Surrogate-model predictions

{"compound": "c-In₂O₃", "system": "(Al_{In}–Mnᵢ) defect complex", "method": "ML-predicted HSE06", "remark": "shallow levels aren't counted", "(3+/4+) level relative to the valence band maximum [eV]": 0.66}
{"compound": "diamond cubic Si", "space_group": "Fd-3m", "system": "Cl on Si's site next to interstitial Cr", "method": "ML-predicted HSE06", "complex binding energy ((Cl_{Si}-Crᵢ)[2+] from Cl_{Si}[+] + Crᵢ[+], isolated defects minus complex) [eV]": 0.72}